ML-r²SCAN predicts that the (100) surface of SrSc9Sn2 (space group I41/amd) has a work function of 3.22 eV.
ML-HSE06 with spin–orbit coupling gives the InxGa1−xP (x = 0.5)/InxAl1−xAs (x = 0.6875) heterojunction on a (001) GaAs substrate (remark: this method failed a lab check) an electron barrier from the first layer into the second of -0.32 eV.
ML-r2SCAN+rVV10 predicts that Fd-3m TiW(100) [bcc (100)] on Fm-3m KCl(100) (remark: this method failed a lab check) has a work of separation of 0.48 J/m².
ML-r2SCAN+rVV10 predicts that Ga2GeTe (space group Pmc21) has an electron effective mass of 0.111 electron masses.
ML-r2SCAN+rVV10 predicts that Ag2CdSe4Si (space group #82) (at 300 K) has an isotopically pure lattice thermal conductivity of 0.37 W/(m K).
ML-r2SCAN+rVV10 with HSE06 band edges predicts that Tl(0001) on Li2SiO3(100) (lithium metasilicate structure) has an electron barrier of 3.23 eV.
ML-r2SCAN+rVV10 with HSE06 band edges predicts that F-43m BAs(110) on Fddd Ag2SO4(111), fit 2 has a valence offset (film less substrate) of 1.83 eV.
ML-r2SCAN with HSE06 band edges predicts that the O_P defect in CdMgP4Si2 (space group #82) (remark: further charges may be stable) has a transition level above valence band (0/-1) of 1.48 eV.